Values estimated by a neural network for real and hypothetical materials.

Compound  Symmetry  System  Theory  Remark  Result
Cu2Ge2Li5  P-3m1, trigonal  -  ML-HSE06  -  estimated energy gap 0.00 eV
Zr16Ta8Nb3N6  C2/m  neutral N vacancy, N-rich  ML-r2SCAN  -  E_form 4.09 eV
B2Co  I4/mmm, tetragonal  -  ML-r2SCAN+rVV10  -  bulk modulus B 274 GPa
PaBr4  R3m  -  ML-HSE06  -  estimated energy gap 2.82 eV
SiSr2  Pnma, orthorhombic  S incorporated on the Si sublattice (S(Si))  ML-DD-RSH-CAM  further charges may be stable  transition level ε(+/0) measured from the VBM 0.77 eV
amorphous In46Sc27Se27 oxide  -  -  ML-r2SCAN+rVV10  a learned potential made the glass  Young's modulus 90 GPa
(La,Ca)Ox-inserted amorphous SiO2/HfO2 (inserted cations: 75% La, 25% Ca)  -  -  ML-r2SCAN  a learned potential made the glass; this method failed a lab check; the HfO2 is largely crystalline  threshold voltage shift -0.736 V
Li6O21Pa4Si2Sr4  R-3, rhombohedral  -  ML-r2SCAN0  -  static dielectric constant 14.4
Ca3BN3 (110) with a SrCaSi (001) overlayer  -  -  ML-r2SCAN+rVV10  this method failed a lab check  W_sep 0.95 J m-2
amorphous Si23Zn51S26  -  -  ML-r2SCAN+rVV10  a learned potential made the glass  formation energy per atom (E_form) -0.25 eV per atom
Tl (10-10)/Cu2CdGeTe4 (001) interface  -  -  ML-r2SCAN+rVV10 with HSE06 band edges  this method failed a lab check  Schottky barrier to the conduction band 0.09 eV
SnYZr2 (101)  I4/mmm, tetragonal  -  ML-RPBE  -  DFT-RPBE OH adsorption energy -2.28 eV
ordered Hg0.5Cd0.5Te  P-4m2, tetragonal  Cd diffusion via vacancies, ion charge: 2, path: the easiest  ML-HSE06 on a learned potential's paths  -  migration energy ΔEm 1.09 eV
Ga2Pt9Sc  P4/mmm, tetragonal  -  ML-r2SCAN  -  ωp 3.98 eV
Al4Ge2NiPd2  P63/mmc, hexagonal  -  ML-PBEsol  -  intrinsic resistivity at 300 K 11.5 μΩ cm
Ba2O13Pb6  C2/m, monoclinic  Ba diffusion via vacancies, ion charge: 2, path: the easiest  ML-r2SCAN+U on a learned potential's paths  -  migration energy ΔEm 2.40 eV
K2Ba2Bi2MoTeO12  P2/m  -  ML-r2SCAN  -  E_form -2.00 eV per atom
BiLa3O7  P-1, triclinic  temp. 300 K  ML-r2SCAN  -  κL (isotopically pure) 3.4 W m-1 K-1
YBO3 (100) with a Ni2Si (001) overlayer  -  -  ML-r2SCAN+rVV10  this method failed a lab check  W_sep 1.52 J m-2
Ir  Fm-3m, cubic  dilute-limit Ru incorporation  ML-r2SCAN  -  solution energy relative to the elemental solute -0.16 eV
CoGaMgO4 (110)  Imma, orthorhombic  -  an ML model of the study of adsorption in HSE06+D4 (starting from r2SCAN's structures)  -  adsorption energy E_ads of H2O calculated using HSE06 with the D4 dispersion correction -1.47 eV
CaRuNbO6  P312  (2-1-12) surface, from the bulk band edges  ML-HSE06  -  VBM depth below vacuum 7.77 eV
Ru-doped Al at 550 K  -  -  ML-r2SCAN  -  intergranular segregation free energy -0.48 eV
Ba4O16Sn11Sr (10-1)  Pm, monoclinic  from the bulk band edges  ML-HSE06  -  VBM depth below vacuum 4.54 eV
interface between CaSc and amorphous HfO2  -  -  ML-r2SCAN  a learned potential made the glass  unrelaxed work of separation 3.35 J m-2
W3Be on amorphous ZrO2  -  -  ML-r2SCAN  a learned potential made the glass  unrelaxed work of separation 3.18 J m-2
Bi2K2O6Zr (0001)  R-3m, rhombohedral  -  ML-r2SCAN  -  VBM depth below vacuum 3.08 eV
hexagonal CdS (10-10)/6H SiC (0001)A, fit 2  -  -  ML-r2SCAN+rVV10 with HSE06 band edges  -  hole barrier from the film into the substrate -0.18 eV
C2Ti2W9  I4/m, tetragonal  -  ML-PBEsol + spin-orbit coupling  -  intrinsic resistivity at 300 K 21.6 μΩ cm
AlBi3P4  I-42m, tetragonal  interstitial P (P(i)), at the defect's most favorable μ limit  ML-r2SCAN with HSE06 band edges  further charges may be stable  defect formation energy at mid-gap 1.39 eV
Ba4Ge3Sr2Te12  P-1, triclinic  -  ML-r2SCAN  -  ε∞ (r2SCAN) 7.85
Ni3O11TeW2 (010)  P-1, triclinic  from the bulk band edges  ML-r2SCAN+U  -  VBM depth below vacuum 6.76 eV